Estimates for ideal, clean interfaces

Ir(001) in contact with Ti-terminated Ti3SiC2(0001)
functional: ML-r2SCAN+rVV10
remark: this method has passed no lab check, and failed one on pairs that react
work of separation: 6.81 J/m²